Surrogate-model predictions for materials that may not exist.

In2RuGa (R-3m) | ML-DFT (r2SCAN) | unscreened intraband plasma energy 4.52 eV
BaMn₂O₆ (R3̄c, #167) | ML-r²SCAN+U | unscreened intraband plasma energy 1.08 eV
Ca₂Y₃Sc₁₅Al₂₀ (P1̄, #2) | ML-DFT (r2SCAN) | unscreened intraband plasma energy 2.36 eV
Au₂MgAg₄Al₃ (P4̄m2, #115) | ML-DFT (r2SCAN) | unscreened intraband plasma energy 6.98 eV
VCr₃Pd₁₂ (P4/mmm, #123) | ML-DFT (r2SCAN) | unscreened intraband plasma energy 3.76 eV
YAu3Al2 (P2/m) | ML-DFT (r2SCAN) | unscreened intraband plasma energy 5.04 eV
Hf₂ZnSn (P2₁/m, #11) | ML-DFT (r2SCAN) | unscreened intraband plasma energy 4.06 eV
Hf3ThZr4CN3 (P3m1) | ML-DFT (r2SCAN) | unscreened intraband plasma energy 3.06 eV
OsFe₆Ge₆ (P6/mmm, #191) | ML-DFT (r2SCAN) | unscreened intraband plasma energy 2.33 eV
PdRb₂Br (P4/mmm, #123) | ML-DFT (r2SCAN) | unscreened intraband plasma energy 2.41 eV
CaRuB₄ (Pbam, #55) | ML-DFT (r2SCAN) | unscreened intraband plasma energy 2.70 eV
ZrNbCuAu (P4mm) | ML-DFT (r2SCAN) | unscreened intraband plasma energy 3.73 eV
Y₂ZrMg₃ (P4/mmm, #123) | ML-DFT (r2SCAN) | unscreened intraband plasma energy 2.60 eV
ScZr₆Fe₂ (C2/m, #12) | ML-DFT (r2SCAN) | unscreened intraband plasma energy 2.81 eV
La₆SnO₂N₃ (C2/m, #12) | ML-DFT (r2SCAN) | unscreened intraband plasma energy 2.93 eV
Sr₃Rh₈B₆ (Fmmm, #69) | ML-DFT (r2SCAN) | unscreened intraband plasma energy 3.15 eV
Ca₃YCo₈ (R3m, #160) | ML-DFT (r2SCAN) | unscreened intraband plasma energy 3.38 eV
LiNi2Ag28Sn3 (P-6m2) | ML-DFT (r2SCAN) | unscreened intraband plasma energy 5.17 eV
Ti₂NbO₅ (P4/mmm, #123) | ML-r²SCAN+U | unscreened intraband plasma energy 3.62 eV
LaCu5Al2 (Immm) | ML-DFT (r2SCAN) | unscreened intraband plasma energy 5.35 eV
Pt₂PdGa₄Al₃ (P4̄m2, #115) | ML-DFT (r2SCAN) | unscreened intraband plasma energy 6.47 eV
Ca9La3Mg4Rh8 (P-1) | ML-DFT (r2SCAN) | unscreened intraband plasma energy 2.16 eV
CaNiGa3 (Cmcm) | ML-DFT (r2SCAN) | unscreened intraband plasma energy 4.28 eV
Hf₆IrTe₂ (P6̄2m, #189) | ML-DFT (r2SCAN) | unscreened intraband plasma energy 3.52 eV
Y₂Co₄Ga₃Sn (P4̄m2, #115) | ML-DFT (r2SCAN) | unscreened intraband plasma energy 2.61 eV
La₂Fe₂Zn (Cmmm, #65) | ML-DFT (r2SCAN) | unscreened intraband plasma energy 3.14 eV
Ca₄Mg₃Au (P4/mmm, #123) | ML-DFT (r2SCAN) | unscreened intraband plasma energy 5.32 eV
BaPrNi2SnGe (P-62m) | ML-DFT (r2SCAN) | unscreened intraband plasma energy 3.19 eV
HfSe (P6₃/mmc, #194) | ML-DFT (r2SCAN) | unscreened intraband plasma energy 3.13 eV
Ca2RhIn (Pnma) | ML-DFT (r2SCAN) | unscreened intraband plasma energy 2.86 eV
CaIrGaSn (Amm2, #38) | ML-DFT (r2SCAN) | unscreened intraband plasma energy 4.52 eV
La₂Zn₄SnAu₄ (P3̄1m, #162) | ML-DFT (r2SCAN) | unscreened intraband plasma energy 4.30 eV